* PdIn on Si(001), with segregated P: ML-r2SCAN with HSE06 band edges (remark: this method failed a lab check) electron barrier height 0.48 eV
* PtPb₄ on an InGaAs₂(001) substrate: ML-r2SCAN with HSE06 band edges (remark: this method failed a lab check) electron barrier height 0.08 eV